Within ML-r2SCAN+U+rVV10, Th2MnO6 (space group P-1) is found to have a B/G ratio of 2.20.
Within ML-DFT-r2SCAN, AlCrTi3S8 (space group R3m) is found to have a B/G ratio of 1.72.
Within ML-DFT-r2SCAN, ErCoSn (space group Pnma) is found to have a B/G ratio of 1.59.
Within ML-DFT-r2SCAN, Mg2Ti10Zn7In14 (space group P63) is found to have a B/G ratio of 1.70.
Within ML-DFT-r2SCAN, LaY4Co2Hg3Pd4Pt (space group P2/m) is found to have a B/G ratio of 3.00.
Within ML-DFT-r2SCAN, ThZr3O3N (space group R3m) is found to have a B/G ratio of 1.88.
Sc2Sr3Ru (space group P4/mmm) was studied in ML-DFT-r2SCAN, where its B/G ratio equals 1.74.
Within ML-r2SCAN+U, Mn2O3F (space group Amm2) is found to have a B/G ratio of 1.93.
Within ML-DFT-r2SCAN, BaPr24Mg7Sn2Bi2 (space group P3m1) is found to have a B/G ratio of 1.88.
Co2HfSnO6 (space group R3) was studied in ML-r2SCAN+U, where its B/G ratio equals 2.33.
Within ML-DFT-r2SCAN, Ba8CoCu2 (space group C2/m) is found to have a B/G ratio of 1.87.
Re3MgIn2 (space group P4/mmm) was studied in ML-DFT-r2SCAN, where its B/G ratio equals 2.11.
Within ML-r2SCAN+rVV10, Sr2La15Pr3P19 (space group P21/c) is found to have a B/G ratio of 1.65.
Within ML-DFT-r2SCAN, Ti2Si (space group I4/mcm) is found to have a B/G ratio of 1.34.
Ga5Pd4 (space group I4/mmm) was studied in ML-DFT-r2SCAN, where its B/G ratio equals 3.65.
Ba2Ag2TeSeF2 (space group P4mm) was studied in ML-DFT-r2SCAN, where its B/G ratio equals 2.25.
Within ML-DFT-r2SCAN, SrPtTeO6 (space group P-31c) is found to have a B/G ratio of 2.24.
Within ML-DFT-r2SCAN, Au4Zn2In (space group R-3m) is found to have a B/G ratio of 6.37.
Within ML-DFT-r2SCAN, K2SnF6 (space group P42/mnm) is found to have a B/G ratio of 2.71.
Within ML-DFT-r2SCAN, PdLa2 (space group I41/acd) is found to have a B/G ratio of 3.64.
La8Fe4Ir3Pt9 (space group Immm) was studied in ML-DFT-r2SCAN, where its B/G ratio equals 3.42.
Within ML-DFT-r2SCAN, HfAuGa2 (space group P63/mmc) is found to have a B/G ratio of 2.91.
Ca8GaNi7Ag4 (space group P-62m) was studied in ML-DFT-r2SCAN, where its B/G ratio equals 2.34.
Within ML-DFT-r2SCAN, LaLiPd2Zn (space group I-4m2) is found to have a B/G ratio of 4.39.
Y3IrNiIn3 (space group P-6) was studied in ML-DFT-r2SCAN, where its B/G ratio equals 2.15.
Ba2Ge4Te3Se7 (space group F-43m) was studied in ML-r2SCAN+rVV10, where its B/G ratio equals 2.32.
Within ML-DFT-r2SCAN, Y4InGa12 (space group Im-3m) is found to have a B/G ratio of 3.34.
Within ML-DFT-r2SCAN, Nb5Au (space group Cmmm) is found to have a B/G ratio of 3.30.
Within ML-DFT-r2SCAN, Ta3IrAu2In3 (space group P-62m) is found to have a B/G ratio of 2.79.
Within ML-r2SCAN+rVV10, Y2Zn2TaN5 (space group P21/m) is found to have a B/G ratio of 1.90.
C4H10CdBr4F6N2 (space group C2/c) was studied in ML-r2SCAN+rVV10, where its B/G ratio equals 2.37.
BaSrCdP2 (space group Cmc21) was studied in ML-r2SCAN+rVV10, where its B/G ratio equals 1.61.